Q: What does ML-HSE06 + spin-orbit coupling give for the interface of CdMgS (18.75% Cd) with In₀.₁₂₅Al₀.₁₂₅Ga₀.₇₅As₀.₉₃₇₅Sb₀.₀₆₂₅, strained to GaAs (001) (remark: this method failed a lab check)?
A: The valence band step from In₀.₁₂₅Al₀.₁₂₅Ga₀.₇₅As₀.₉₃₇₅Sb₀.₀₆₂₅ to Cd₀.₁₈₇₅Mg₀.₈₁₂₅S is -2.34 eV.

Task: estimate the ML-DFT-r2SCAN result for cubic Nb₃Sn in Pm-3n.
Answer: electron-phonon resistivity at 300 K 152 μΩ·cm

Q: What does ML-r²SCAN+U give for monoclinic SiVO₄ in Pm?
A: The conduction-band effective mass is 5.4 m₀.

Q: What does ML-DFT-r2SCAN give for a (11-20)-oriented rhombohedral In₃Te₄ surface in R-3m?
A: The vacuum work function is 4.66 eV.

Q: What does ML-DFT-PBEsol give for orthorhombic Si₃Au₂Sn in Fddd?
A: The estimated band gap is 0.00 eV.

Task: estimate the ML-r²SCAN+rVV10 result for melt-quenched amorphous Ti₀.₃₄Al₀.₃₂Zr₀.₁₉Lu₀.₁₅O₁.₇₇ (remark: a learned potential made the glass).
Answer: mass density 4.97 g/cc

Q: What does ML-r²SCAN with HSE06's shift give for melt-quenched amorphous B₀.₃₆Al₀.₃₄Si₀.₃O₁.₆₅ (remark: a learned potential made the glass; this method failed a lab check)?
A: The estimated Tauc bandgap Eg is 6.94 eV.

Q: What does ML-DFT-r2SCAN give for the (010) surface of LaCuW2O8 in P-1?
A: The γ_surf is 0.52 J/m^2.

Task: estimate the ML model of a dielectric-dependent hybrid + spin-orbit coupling result for the interface of SrSn₀.₇₅Ti₀.₂₅O₃ with KNb₀.₂₅Sb₀.₇₅O₃, strained to PrScO₃ (001) (remark: this method failed a lab check).
Answer: conduction band step from SrSn₀.₇₅Ti₀.₂₅O₃ to KNb₀.₂₅Sb₀.₇₅O₃ -2.37 eV

Task: estimate the ML-r²SCAN+rVV10 result for amorphous Y49Si31Al20 oxynitride with 35% N (remark: a learned potential made the glass).
Answer: formation energy relative to the pure elements -2.77 eV atom⁻¹

Q: What does ML-r²SCAN+rVV10 give for orthorhombic Cu₂SnTe₃(010)/cubic LiZn(110) (remark: this method failed a lab check)?
A: The ideal work of separation (W_sep) is 1.29 J/m^2.

Task: estimate the ML-HSE06 + spin-orbit coupling result for the interface of Si₀.₅₆₂₅Ge₀.₃₁₂₅Sn₀.₁₂₅ with GaAs, strained to Si₀.₅Ge₀.₅ (001) (remark: this method failed a lab check).
Answer: valence band step from GaAs to Si₀.₅₆₂₅Ge₀.₃₁₂₅Sn₀.₁₂₅ 0.28 eV